Surrogate-model predictions

Within ML-predicted r2SCAN+rVV10, Be(0001) in contact with BaF$_{2}$(111) (remark: this method failed a lab check: a work of adhesion's change between two substrates) is found to have an interfacial cleavage energy of 0.56 J/m².